Estimates for ideal, clean interfaces

- TiIr$_{3}$(111) covered by Fe$_{3}$Si(111): ML-r²SCAN+rVV10 work of separation 4.67 J/m²